Q: What does ML-r²SCANh, of the electrons alone, at long wavelengths give for triclinic C7H7KO6S [P-1, No. 2]?
A: The refractive index is 1.602.

Q: What does ML-r2SCAN give for monoclinic BeAl2Ta2O9 [Cc, No. 9] (T = 300 K)?
A: The median free path (heat carriers) is 85 nm.

Task: estimate the ML-r²SCAN+rVV10 result for triclinic CuSc6Br10 [P-1, No. 2].
Answer: permittivity at 633 nm (ε1) 3.4

Task: estimate the ML-r²SCAN+rVV10 result for Zr6CSe5 [C2/m].
Answer: interband ε2 (0.5 eV) 41.8

Task: estimate the ML-r²SCAN+U result for ScVO3 [P-1].
Answer: lead of parallel spins over the best other order -8 meV per magnetic atom

Task: estimate the ML-r2SCAN result for BaCaMg [I4mm].
Answer: highest plasma frequency 3.28 eV

Q: What does ML-HSE06 give for triclinic C9H12ClN [P-1, No. 2]?
A: The estimated band gap with spin-orbit coupling is 4.68 eV.

Q: What does ML-r²SCAN+U and HSE06 give for MnIn2TiO6 [R3]?
A: The total infrared intensity is 9653 km/mol.

Task: estimate the ML-r2SCAN result for tetragonal Pd3ZnIn2 [P4/mmm, No. 123].
Answer: reflectance (650 nm) 74.8 %

Task: estimate the ML-r2SCAN result for monoclinic Ba2IrAgIn [P2_1/m, No. 11].
Answer: volume 32.3 Å³/atom

Q: What does ML-r2SCAN give for monoclinic Ti2RuO6 [P2_1/c, No. 14]?
A: The cohesive energy is 6.23 eV/atom.

Task: estimate the ML-r2SCAN result for rhombohedral Rh3Ga4 [R-3m, No. 166].
Answer: resistivity times mean free path 10.8 ×10⁻¹⁶ Ω m²

Task: estimate the ML-r²SCAN+rVV10 result for triclinic Cs2NaAgSO [P1, No. 1] (T = 300 K).
Answer: median free path (heat carriers) 13.4 nm

Task: estimate the ML-r²SCAN+rVV10 result for the NiGe(101)/cubic CdSe(110) interface, lattice match 2.
Answer: interface dipole -0.01 eV

Task: estimate the ML-r²SCAN+rVV10 result for orthorhombic In(CH3)F3 [Aem2, No. 39].
Answer: estimated least direct gap 3.80 eV

Task: estimate the ML-r²SCAN+rVV10 result for tetragonal K3O2 [P4/nnc, No. 126].
Answer: density 2.34 g/cm³